# Machine-learning estimates for materials that may not exist (not calculations)

Task: estimate the ML-r2SCAN meta-GGA result for crystalline NiW on amorphous ZrO2 (remark: a learned potential made the glass).
Answer: W_sep (unrelaxed) 3.09 J m-2

Q: What does ML-r2SCAN meta-GGA give for SiO2/HfO2 (amorphous, oxide dipole layer with La/Ce = 75/25) (remark: a learned potential made the glass; this method failed a lab check; the HfO2 is largely crystalline)?
A: The threshold voltage shift is -0.578 V.